# Estimates from a network trained on simulations for known or invented materials

ML-r2SCAN gives Ge₂PtScSi₂Zn₂ (space group P2₁/m, #11) a Debye temperature of 322 K.
ML-r2SCAN predicts that Ag₂S₃Si (space group Cc, #9) has a highest polar longitudinal frequency of 589 cm-1.
ML-r²SCAN+rVV10 predicts that H₁₁Hf₁₁NO₅Zn (space group P1̄, #2) (remark: probably metallic, and in good metals electrons carry most of the heat) has a minimum lattice thermal conductivity of 1.09 W/(m K).
ML-r2SCAN predicts that CuMg₄Pt intermetallic (space group P4/mmm, #123) has a Debye temperature of 307 K.